Estimates, from a fitted model

The ML-estimated refractive index of CaBi2Se4 lies near 4.10.